Estimates from a network trained on simulations for materials that may not exist.

compound	symmetry	case	method	remark	result
copper zinc silicon sulfide	I-42m	P incorporated on the Si sublattice, under the most favorable growth conditions for the defect	ML-r2SCAN with HSE06 band edges	further charges may be stable	defect formation enthalpy with the Fermi energy at midgap 1.75 eV
Ba4V2O9	P-3c1	-	ML-r²SCAN	without LO-TO splitting	highest Γ-point phonon frequency 753 1/cm
amorphous SiO2/HfO2 with an oxide layer of 75% Nb and 25% W	-	-	ML-r²SCAN	a learned potential made the glass; this method failed a lab check; the HfO2 is largely crystalline	Vt shift -0.226 V
Fm-3m MnO(100) on P63/mmc InGaO3(11-20)	-	-	ML-r2SCAN+rVV10	this method failed a lab check	ideal work of separation (W_sep) 1.65 J m-2
LaPd4Ga	Cmmm	-	ML-r²SCAN	-	shear modulus 47.2 GPa
Mg2InSbO6	R3	-	ML-r²SCAN	-	estimated band gap Eg 3.10 eV
CuBe3	Fm-3m	-	ML-r²SCAN	-	shear modulus 93 GPa
amorphous B0.7Al0.3O1.5 on GaSb	-	-	ML-r2SCAN with hybrid band edges	a learned potential made the glass; this method failed a lab check	conduction band offset (barrier for electrons) 3.88 eV
Ca3TaO6	R-3	-	ML-r²SCAN	-	formation energy per atom -3.07 eV per atom
amorphous SiO2/HfO2 with an oxide layer of 50% Ga and 50% Sc	-	-	ML-r²SCAN	a learned potential made the glass; this method failed a lab check; the HfO2 is largely crystalline	Vt shift -0.034 V
MoP(10-11) on top of trigonal La2O3(0001)	-	-	ML-r2SCAN+rVV10 with HSE06 band edges	this method failed a lab check	electron injection barrier 2.01 eV
ordered In1.75Al0.25O3	C2/c	Mg incorporated on the Al sublattice	ML-HSE	further charges may be stable	E(0/-) - E_VBM 0.54 eV
junction between Mg0.5Hg0.5S and GaAs, pseudomorphic on GaAs(001)	-	-	ML-HSE06+SOC	this method failed a lab check	valence band step from GaAs to Hg0.5Mg0.5S -1.29 eV
wurtzite-stannite Cu2MgSiS4	-	Al incorporated on the Mg sublattice	ML-DD-RSH-CAM	further charges may be stable	E(+/0) - E_VBM 3.09 eV
Cu35Si9Zn22Zr34 metallic glass	-	-	ML-r²SCAN	a learned potential made the glass; the modulus is about 15% above a fully relaxed glass's	modulus of elasticity 99 GPa
Fm-3m LaSe(100) on R-3c Al2O3(0001)	-	-	ML-r2SCAN+rVV10	this method failed a lab check	ideal work of separation (W_sep) 1.31 J m-2